- monoclinic Al₂CuYO₈ in P2/c: ML-DFT-HSE06 static dielectric constant ε_0 13.4
- rhombohedral LuTlO₂ in R3̄m: ML-DFT-r2SCAN static dielectric constant ε_0 27.3